Estimates, from a fitted model

Columns: ML-estimated Debye θ [K]; ML-estimated volume per atom [Å^3]
EuNi₂SnP: 260 17.4
Tm₆MnSb₁₅ [Imm2]: 220 26
HfPtAu: 250 17.5
Co₆NW₆: 390 12.4
HfAl₃B₄: 610 10.7
SrCr₂: 240 22
C₈HKN₄O₂ [P-1]: 270 12.9
HfPdPt: 240 16.6